{"compound": "Ba₂InF₇", "space_group": "P4/mbm", "method": "ML-r2SCAN meta-GGA", "effective mass of holes [m_0]": 10}
{"compound": "Na₅TaO₅", "space_group": "C2/m", "method": "ML-r2SCAN meta-GGA", "effective mass of holes [m_0]": 5}
{"compound": "Ce2MnO4", "space_group": "Fd-3m", "method": "ML-r2SCAN+U", "effective mass of holes [m_0]": 16}
{"compound": "CaZnCl₄", "space_group": "I4₁/a", "method": "ML-r2SCAN+rVV10", "effective mass of holes [m_0]": 3}
{"compound": "LiNbF₆ (lithium hexafluoroniobate)", "space_group": "R-3", "method": "ML-r2SCAN meta-GGA", "effective mass of holes [m_0]": 14}
{"compound": "Bi₂Se₂S", "space_group": "Pnma", "method": "ML-r2SCAN meta-GGA", "effective mass of holes [m_0]": 1.0}
{"compound": "RbTl₃Cl₄", "space_group": "C2/m", "method": "ML-r2SCAN+rVV10", "effective mass of holes [m_0]": 1.0}
{"compound": "Te₄H₂₄C₇NO₄", "space_group": "P-1", "method": "ML-r2SCAN+rVV10", "effective mass of holes [m_0]": 2.7}
{"compound": "KSbSeSO8", "space_group": "P-1", "method": "ML-r2SCAN meta-GGA", "effective mass of holes [m_0]": 6}
{"compound": "Sn₁₆H₃₂N₄O₈S₂", "space_group": "P-1", "method": "ML-r2SCAN+rVV10", "effective mass of holes [m_0]": 1.9}
{"compound": "MgPb5Se6", "space_group": "C2/m", "method": "ML-r2SCAN+rVV10", "effective mass of holes [m_0]": 0.20}
{"compound": "KAg3TiSe4", "space_group": "P-43m", "method": "ML-r2SCAN+rVV10", "effective mass of holes [m_0]": 0.7}
{"compound": "Pr₃NbO₄Br₆", "space_group": "P6₃/m", "method": "ML-r2SCAN+rVV10", "effective mass of holes [m_0]": 2.3}
{"compound": "Rb₃Pr₃P₄S₁₆", "space_group": "P-1", "method": "ML-r2SCAN+rVV10", "effective mass of holes [m_0]": 4}
{"compound": "V₂W₂O₁₁", "space_group": "Pbam", "method": "ML-r2SCAN meta-GGA", "effective mass of holes [m_0]": 3}
{"compound": "K₂W₃As₄O₂₀", "space_group": "C2/c", "method": "ML-r2SCAN meta-GGA", "effective mass of holes [m_0]": 12}